Properties predicted by machine learning for known or invented materials:

Calculations on Na2PuO2Cl4 [C2/m, monoclinic] with ML-r²SCAN+rVV10 and HSE06 yield a sub-gap reflectivity R of 0.0644.
Calculations on CdBAsS [R3m] with ML-HSE06 yield a sub-gap reflectivity R of 0.219.
With ML-r²SCAN, we obtain for KBaH3 [Pnma, orthorhombic] a sub-gap reflectivity R of 0.083.
With ML-HSE06, we obtain for GeTiO4 [P2/c, monoclinic] a sub-gap reflectivity R of 0.142.